Surrogate-model predictions

surrogate r2SCAN+rVV10 gives Pm-3m HfIr3(111) covered by Cmcm CrB(010) a work of separation of 5.11 J/m².
surrogate r2SCAN+rVV10 gives P-62m TaN(11-20) covered by Pm-3m PrMg(110) a work of separation of 2.91 J/m².
surrogate r2SCAN+rVV10 predicts that the TiB(210)/Cu3Au(111) interface (remark: this method has passed no lab check, and failed one on pairs that react) has a work of separation of 3.49 J/m².
surrogate r2SCAN+rVV10 predicts that the SnO(001)/Zn(0001) interface (remark: this method failed a lab check: a work of adhesion's change between two substrates) has a work of separation of 0.41 J/m².
surrogate r2SCAN+rVV10 gives F-43m BeS(110) on P-3m1 Nd2O3(0001) a work of separation of 1.15 J/m².
surrogate r2SCAN+rVV10 predicts that I4/mmm TaNi2(110) on F-43m ZnS(110) (remark: this method failed a lab check: work of separation) has a work of separation of 1.95 J/m².
surrogate r2SCAN+rVV10 predicts that I-42d AgGaS2(110) covered by Fm-3m Ir(100) (remark: this method failed a lab check: work of separation) has a work of separation of 2.57 J/m².
surrogate r2SCAN+rVV10 predicts that P6/mmm YCu5(10-10) covered by P4/mmm PdHg(101) has a work of separation of 2.67 J/m².
surrogate r2SCAN+rVV10 gives Fm-3m Li2Te(111) covered by I4/mmm Cs2HgO2(110) a work of separation of 0.67 J/m².
surrogate r2SCAN+rVV10 predicts that P6/mmm La10Si8O3(10-10) on I-42d CdSnAs2(110) (remark: this method failed a lab check: work of separation) has a work of separation of 1.39 J/m².
surrogate r2SCAN+rVV10 predicts that I4/mcm Mo2B(101) covered by P63mc MoN(10-11) has a work of separation of 4.9 J/m².
surrogate r2SCAN+rVV10 gives Pnma Sb2Se3(100) covered by Pm-3m HfIr3(100) (remark: this method failed a lab check: work of separation) a work of separation of 3.05 J/m².
surrogate r2SCAN+rVV10 predicts that I41/amd TiO2(112) covered by I4/mmm BaO2(001) has a work of separation of 0.72 J/m².
surrogate r2SCAN+rVV10 predicts that Cmcm FeAl6(001) covered by I4/mmm MoSi2(101) has a work of separation of 2.98 J/m².
surrogate r2SCAN+rVV10 gives P21/m ZrSe3(101) on Cmc21 Bi2SiO5(100) a work of separation of 0.59 J/m².
surrogate r2SCAN+rVV10 gives Cmc21 Y3GaO6(110) covered by R-3m Sr3P2O8(01-12) a work of separation of 1.6 J/m².